Neural-network predictions for possibly hypothetical materials (not simulated directly):

We ran ML-r2SCAN+rVV10 on a rhombohedral Bi(0001)/cubic BaSnO3(110) junction (remark: this method failed a lab check) and found that its work of separation is 0.5 J/m².
When the Ru(10-10)/1L-MoS2 junction is calculated with ML-r2SCAN+rVV10, the unrelaxed work of separation is 1.8 J/m².